Estimates from a network trained on simulations for possibly hypothetical materials (not calculations).

[ML-DFT (r2SCAN)] MgSiP2 (I-42d), (001) surface, from the bulk band edges: ionization potential = 5.93 eV
[ML-r2SCAN+U] MgV2F12 (R-3) (remark: without LO-TO splitting): highest zone-center phonon frequency = 774 cm⁻¹
[ML-r2SCAN+U] BaBi₃O₁₂P₃ (Imma, No. 74) (remark: without LO-TO splitting): highest zone-center phonon frequency = 1098 cm⁻¹
[ML-HSE06 + SOC] ZnSe₁₋ₓTeₓ (x = 0.4375)/InₓGa₁₋ₓAs (x = 0.375) heterojunction (substrate: InAs(001)) (remark: this method failed a lab check): electron barrier from the first layer into the second = -0.91 eV
[ML-DFT (r2SCAN)] amorphous Mo66B21Ti9W4 (remark: a learned potential made the glass): density = 9.17 g/cm³
[ML-DFT (r2SCAN)] Ba₃La₄O₉(022̄7) slab (R32, No. 155): ionization potential = 3.65 eV
[ML-DFT (r2SCAN)] AlRh₄Zn₃ (P4/mmm, No. 123): plasma frequency = 6.41 eV
[ML-DFT (r2SCAN)] LiSe₈Y₅ (I4̄, No. 82): hole mass = 0.83 m_e
[an ML model of a learned potential] amorphous Ge32As21Te31Ga16: density = 5.13 g/cm³
[ML-DFT (r2SCAN)] Al₄O₁₂Sb₂Zn (P1̄, No. 2) (remark: without LO-TO splitting): highest zone-center phonon frequency = 830 cm⁻¹
[ML-r2SCAN+rVV10] NaTlTeSe (Fmmm): predicted band gap = 0.04 eV
[ML-DFT (r2SCAN)] Ca2GeSiN4 (I-4) (remark: without LO-TO splitting): highest zone-center phonon frequency = 875 cm⁻¹
[ML-r2SCAN+rVV10] GaS₁₈Se₆TaW₁₁ (P6₃/mcm, No. 193): shear modulus = 31.9 GPa
[ML-r2SCAN+rVV10] melt-quenched amorphous Ga₀.₆₂Zr₀.₃₈O₁.₆₉ (remark: a learned potential made the glass): Young's modulus = 122 GPa
[ML-DFT (r2SCAN)] Ag₂LiPd₂ (Pma2, No. 28): plasma frequency = 5.60 eV
[ML-r2SCAN with hybrid band edges] amorphous Si0.9P0.1O1.76N0.2 on 4H-SiC (remark: a learned potential made the glass; this method failed a lab check): electron barrier = 3.11 eV
[ML-r2SCAN+rVV10] Tl(101̄0)–1L MoSSe (S side down) interface: unrelaxed work of separation = 0.47 J/m²
[ML-HSEsol] Bi₁₅Mg₈SeZn₈ (C2, No. 5): predicted band gap = 0.00 eV
[ML-r2SCAN+rVV10 with HSE06 band edges] Pd(111) on MgF2(101) (rutile structure): electron barrier = 3.94 eV
[ML-DFT (r2SCAN)] ordered Ba₀.₅Sr₁.₅Sn₄Te₃SO₂ (P1̄, No. 2): hole mass = 0.42 m_e
[ML-r2SCAN+rVV10] melt-quenched amorphous Al₀.₅La₀.₄₁Si₀.₀₉O₁.₅₄ (remark: a learned potential made the glass): formation energy = -3.45 eV/atom
[ML-r2SCAN+rVV10] melt-quenched amorphous Ti₀.₈₃Lu₀.₁₇Ox (remark: a learned potential made the glass): formation energy = -3.40 eV/atom
[ML-DFT (r2SCAN)] ordered K₀.₇₅Na₀.₂₅SbClF₃ (R3, No. 146): static dielectric constant = 9.8
[ML-DFT (r2SCAN)] Pd2Ga on Si(110): interface energy = 0.34 J/m²
[ML-r2SCAN and HSE06] N₂NbY (P6₃/mmc, No. 194): static dielectric constant = 22.0
[ML-DFT-PBEsol] N₁₂TaTh₇(134̄) slab (Cm, No. 8): surface energy = 1.20 J/m²
[ML-DFT (r2SCAN)] Mg4Bi2ON4 (Cmce): shear modulus = 40.8 GPa
[an ML model of the study of adsorption in HSE06 (starting from r2SCAN's structures)] O₁₂SbW₂Y₃(110) slab (P2, No. 3): adsorption energy of H by HSE06 = -0.01 eV
[an ML model of the study of a defect (r2SCAN, against HSE06's band edges)] Ba5Ge2N6 (P212121), K on Ba's site (remark: further charges may be stable): defect's formation energy in mid-gap, under the growth that favours it = 1.18 eV
[ML-HSE06 + SOC] Al₀.₈₇₅Ga₀.₁₂₅As₀.₆₂₅Sb₀.₃₇₅/GaAs₁₋ₓSbₓ (x = 0.8125) heterojunction (substrate: GaSb(001)) (remark: this method failed a lab check): electron barrier from the first layer into the second = -0.28 eV
[ML-DFT (r2SCAN)] Sr6Sn2Si (P-62m): plasma frequency = 0.60 eV
[ML-DFT (r2SCAN)] Ni₃Sn in contact with a-HfO₂ (remark: a learned potential made the glass; this method failed a lab check): effective work function = 4.21 eV